Output of a DFT surrogate for possibly hypothetical materials:

formula, space group, system, theory, remark, E_c − ε(1+/0) [eV]
Mg2(BO3)F, "Pnma, #62", S dopant on a B site, ML-r2SCAN with HSE06 band edges, further charges may be stable, 3.67
Ac2U2O7, Fd-3m, Cl on O's site, ML-HSE06 hybrid DFT, further charges may be stable, 1.02
ReMoS4, Amm2, F on S's site, ML-HSE06 hybrid DFT, further charges may be stable, 0.86
Ba3Al4O9, "P-1, #2", Cr dopant on an Al site, ML-r2SCAN with HSE06 band edges, further charges may be stable, 2.03
SiB3, "Imma, #74", P dopant on a Si site, ML-DD-RSH-CAM, further charges may be stable, 0.31
TiSi3O8, "Immm, #71", Sb dopant on a Ti site, ML-r2SCAN with HSE06 band edges, further charges may be stable, 0.77
β-Fe2Mo3O12, -, O vacancy, ML-DD-RSH-CAM, further charges may be stable, 1.25
BaV2TeO8, "P21/c, #14", vanadium antisite on the Te site, ML-DD-RSH-CAM, further charges may be stable, 2.68
Mg2InSbN4, Pmn21, Sn on In's site, ML-r2SCAN with HSE06 band edges, further charges may be stable, 0.01
V2O3(SeO3)2, "P21/c, #14", Mo dopant on a vanadium site, ML-HSE06 hybrid DFT, further charges may be stable, 0.97
GeO, "P4/nmm, #129", Sb dopant on a Ge site, ML-HSE06 hybrid DFT, further charges may be stable, 0.13
ScAs3Se6, "P2/m, #10", As antisite on the Se site, ML-HSE06 hybrid DFT, further charges may be stable, 0.91
Sr6Pd5O15, "C2, #5", interstitial Li, ML-HSE06 hybrid DFT, further charges may be stable, 0.73
Ag2SrGeO4, "I-4, #82", Ga dopant on a Sr site, ML-DD-RSH-CAM, further charges may be stable, 0.56
Cd2PtSe3, Imm2, Fe on Pt's site, ML-r2SCAN+rVV10 with HSE06 band edges, further charges may be stable, 0.68
InAl7N8, Cm, Sn on In's site, ML-r2SCAN with HSE06 band edges, further charges may be stable, 0.38
AgZn2AlS4, "I-42m, #121", Ni dopant on a Zn site, ML-DD-RSH-CAM, further charges may be stable, 2.95
Zn2SiO4, Pnma, Cl on O's site, ML-HSE06 hybrid DFT, further charges may be stable, 0.14
LiCuO, "I4/mmm, #139", Mn dopant on a Li site, ML-HSE06 hybrid DFT, further charges may be stable, 0.50
WMoS4, Amm2, interstitial H, ML-DD-RSH-CAM, further charges may be stable, 0.56
Nd2O3, C2/m, Cl on O's site, ML-HSE06 hybrid DFT, further charges may be stable; 4f levels left out, 0.37
Ag10Si4O13, "P-1, #2", interstitial H, ML-HSE06 hybrid DFT, further charges may be stable, 0.06
Bi2Se2S, Pnma, F on Se's site, ML-HSE06 hybrid DFT, further charges may be stable, 0.00
Sr2InTaO6, "C2/m, #12", Fe dopant on a Ta site, ML-r2SCAN with HSE06 band edges, further charges may be stable, 4.76